interface between ErAs and H-terminated diamond(111) by ML-r2SCAN with HSE06 band edges (remark: this method failed a lab check; 4f levels left out) -> electron barrier 3.90 eV
TiP on AlAs(001) by ML-r2SCAN with HSE06 band edges (remark: this method failed a lab check) -> electron barrier 0.86 eV
interface between VCoSi and AlGaAs2(001) by ML-r2SCAN with HSE06 band edges (remark: this method failed a lab check) -> electron barrier 0.98 eV
CoAl on Ge(111) by ML-r2SCAN with HSE06 band edges (remark: this method failed a lab check) -> electron barrier 0.57 eV
interface between Ti2In5 and InP(001) by ML-r2SCAN with HSE06 band edges (remark: this method failed a lab check) -> electron barrier 0.29 eV
interface between TaPd2 and CdTe(001) by ML-r2SCAN with HSE06 band edges (remark: this method failed a lab check) -> electron barrier 0.49 eV
interface between TaPt3 and AlN(10-10) by ML-r2SCAN with HSE06 band edges (remark: this method failed a lab check) -> electron barrier 2.88 eV
interface between YSn3 and 3C-SiC(001) by ML-r2SCAN with HSE06 band edges (remark: this method failed a lab check) -> electron barrier 0.33 eV
interface between Hf5Ge3 and AlGaAs2(110) by ML-r2SCAN with HSE06 band edges (remark: this method failed a lab check) -> electron barrier 0.73 eV
interface between La and AlN(0001) by ML-r2SCAN with HSE06 band edges (remark: this method failed a lab check) -> electron barrier 2.22 eV
interface between HfW2 and Si(110), with segregated Pt by ML-r2SCAN with HSE06 band edges (remark: this method failed a lab check) -> electron barrier 0.52 eV
CuAl on Si(110), with segregated Cl by ML-r2SCAN with HSE06 band edges (remark: this method failed a lab check) -> electron barrier 0.47 eV
interface between AuIn2 and CdTe(001) by ML-r2SCAN with HSE06 band edges (remark: this method failed a lab check) -> electron barrier 0.30 eV
HfRh3 on Ge(111) by ML-r2SCAN with HSE06 band edges (remark: this method failed a lab check) -> electron barrier 0.65 eV
interface between Lu5Si3 and Ge(001) by ML-r2SCAN with HSE06 band edges (remark: this method failed a lab check) -> electron barrier 0.27 eV
interface between Pd5In3 and Si(111) by ML-r2SCAN with HSE06 band edges (remark: this method failed a lab check) -> electron barrier 0.65 eV
LaRu2 on Ga2AsP(110) by ML-r2SCAN with HSE06 band edges (remark: this method failed a lab check) -> electron barrier 1.04 eV
interface between ScNiGa2 and AlAs(001) by ML-r2SCAN with HSE06 band edges (remark: this method failed a lab check) -> electron barrier 0.60 eV
interface between Mo3Ga and InGaP2(001) by ML-r2SCAN with HSE06 band edges (remark: this method failed a lab check) -> electron barrier 0.79 eV
interface between Zr6FeAl2 and Si(110), with segregated In by ML-r2SCAN with HSE06 band edges (remark: this method failed a lab check) -> electron barrier 0.35 eV
interface between RhGa and c-BN(110) by ML-r2SCAN with HSE06 band edges (remark: this method failed a lab check) -> electron barrier 2.68 eV
interface between Mg2Er and β-Ga2O3(001) by ML-r2SCAN with HSE06 band edges (remark: this method failed a lab check; 4f levels left out) -> electron barrier -0.14 eV
AuCu on α-Ga2O3(11-20) by ML-r2SCAN with HSE06 band edges (remark: this method failed a lab check) -> electron barrier 1.11 eV
interface between LaH2 and Si(001) by ML-r2SCAN with HSE06 band edges (remark: this method failed a lab check) -> electron barrier 0.08 eV